Estimates, from a fitted model

# ML-estimated band gap [eV]; ML-estimated thermal conductivity [W/(m K)]
Y0.2Hf0.8O1.925 (space group Fm-3m, No. 225) = 5.42 2.04
In0.76Ga0.24N = 1.28 31.8
Hg3InS4Cl = 2.29 0.62
Ba2MnW0.9Mo0.1O6 = 2.36 2.61
Rb0.2Li4.8ClO6 = 6.49 1.95
Cd0.3Zn0.7Se = 2.29 3.53
K3Tm3W2Br4O10 = 3.68 1.27
In0.8Yb0.2CrS3 = 1.13 1.89
Te0.03Se0.97 = 1.77 1.09
Zn0.86Bi0.14O = 2.78 3.78
GeNdRbS4 (space group Pbcn, No. 60) = 3.19 1.03
As2Te0.15S2.85 = 2.22 1.27
Li2GeS3 = 3.26 4.23
Ca4V2(Ir2O7)3 = 0.43 3.21
FeLa(SeS3)3 = 1.68 1.32
Zn2SiGeAs4 = 1.48 7.5
Rb2Ni0.94Zn0.06O2 = 2.49 1.57
CuCrV2S7 = 0.45 2.08
ordered Mg0.25Hg0.75S = 1.51 0.97
BaS5Zr2 = 1.97 1.37
KGdCdS3 (space group Cmcm, No. 63) = 3.36 1.47
Al4Cl3O4F = 7.43 6.7
Gd2NiPdO6 = 1.64 3.40
Li2Nb4Se4O19 = 3.61 1.69